Task: estimate the ML-DFT (r2SCAN) result for cubic CaGa$_{3}$B (Pm-3m).
Answer: predicted electronic band gap 0.0 eV

Task: estimate the ML-r²SCAN with HSE06 band edges result for Li on the Hg site (Li$_\text{Hg}$) in tetragonal ordered Hg$_{0.5}$Zn$_{0.5}$Se (I-42d) (defect formation energy minimized over growth conditions) (remark: further charges may be stable).
Answer: defect formation enthalpy with the Fermi energy at midgap 0.2 eV